Q: What does ML-r²SCAN give for the (010) surface plane of Ni4GeN3 (space group Cm, monoclinic)?
A: The E_ad of F using r²SCAN is -0.64 eV.

Task: estimate the ML-r²SCAN result for the (101) surface of BiIn2O3F3 (space group P21/c).
Answer: ionization potential (IP) 6.51 eV